# Machine-learning estimates for possibly hypothetical materials (not simulated directly)

| Formula | Space group | System | Functional | Remark | Trap level Et − Ev (−/0) [eV] |
|---|---|---|---|---|---|
| orthorhombic YBO₂Se | Cmc2₁ | Be_B | ML-DD-RSH-CAM | further charges may be stable | 0.6 |
| Mg3ZnO4 | P-43m | C on O's site | ML-r2SCAN with HSE06 band edges | further charges may be stable | 3.7 |